# Surrogate-model predictions

When a-Ti0.39Sc0.36Ta0.25O1.945 is calculated with ML-r2SCAN+rVV10 (remark: a learned potential made the glass), the mean coordination of the cations is 5.9.
We ran ML-r2SCAN on RhTaO4 (rhodium tantalum oxide) [Pnc2, no. 30] and found that its effective electron mass in the c direction is 1.9 m_e.
We ran ML-r2SCAN shifted to the HSE06 gap on RbBC3BrF9 [P213, no. 198] and found that its theoretical maximum power conversion efficiency of a 0.5 μm thick solar cell from direct absorption is 0 %.
We ran ML-r2SCAN on Cs6Sr2ScGaO8 [Pna21] and found that its average phonon frequency ⟨ω⟩ is 208 cm^-1.